ML-r2SCAN predicts that SmTl2AlO (P4/mmm) has an ωp of 4.7 eV. ML-r2SCAN predicts that Y2Pd9Se (P-1) has an ωp of 2.8 eV. ML-r2SCAN gives La3Au4Al2 (C2/m) an ωp of 3.4 eV. ML-r2SCAN+rVV10 gives AuCuSnTe3 (R-3m) an ωp of 4.1 eV. ML-r2SCAN predicts that Au5In3 (I4/mcm) has an ωp of 5.5 eV. ML-r2SCAN predicts that Ru2HfAl (P4/mmm) has an ωp of 5.3 eV. ML-r2SCAN gives Sc2CuGa2 (P4/mbm) an ωp of 3.6 eV. ML-r2SCAN gives CuAs2 (P1) an ωp of 3.0 eV. ML-r2SCAN gives GaGeCu6 (P4/mmm) an ωp of 7.9 eV. ML-r2SCAN+rVV10 predicts that Mg3BiSb5 (R3m) has an ωp of 2.9 eV. ML-r2SCAN gives ScHfCoCu (F-43m) an ωp of 4.2 eV. ML-r2SCAN gives SrAgAl2 (Cmcm) an ωp of 4.4 eV. ML-r2SCAN gives La3Zn2Au9 (Immm) an ωp of 3.8 eV. ML-r2SCAN predicts that La4CuGa3 (P4/mmm) has an ωp of 3.2 eV. ML-r2SCAN predicts that CaYb2Cu3Ni2 (P-3m1) has an ωp of 3.2 eV. ML-r2SCAN gives CaNiAgZn (P4/nmm) an ωp of 5.2 eV. ML-r2SCAN gives FeNi5 (P-62m) an ωp of 6.1 eV. ML-r2SCAN gives ScHfSiC (P2_1/c) an ωp of 3.3 eV. ML-r2SCAN predicts that Pd6Ag2Sn (C2/m) has an ωp of 4.6 eV. ML-r2SCAN predicts that HfTi2N (Cmmm) has an intraband plasma energy at the r2SCAN level of 3.6 eV. ML-r2SCAN gives CrCu47Sn16 (Cm) an ωp of 4.0 eV. ML-r2SCAN gives LaY2Cu6SiAu6 (P-3m1) an ωp of 4.2 eV. ML-r2SCAN predicts that CrRh4Pt4 (I4/mmm) has an ωp of 5.9 eV. ML-r2SCAN gives Nb2NiN (Cmcm) an ωp of 3.6 eV. ML-r2SCAN gives CaCo4As12 (P-3m1) an ωp of 2.2 eV. ML-r2SCAN gives V5TaRu4 (P4/mmm) an ωp of 4.4 eV. ML-r2SCAN predicts that EuFe4Al8 (I4/mmm) has an ωp of 3.3 eV. ML-r2SCAN gives Mg2AgGa2 (P4/mbm) an ωp of 6.3 eV. ML-r2SCAN gives LuCa5Zn6 (Cmmm) an ωp of 4.8 eV. ML-r2SCAN gives SrPtCo2 (R-3m) an ωp of 3.6 eV. ML-r2SCAN gives AcMnN2 (Cmce) an ωp of 1.4 eV. ML-r2SCAN, from the Fermi surface predicts that Mn8Zn9Bi3 (R-3m) has an average plasma frequency of 3.0 eV.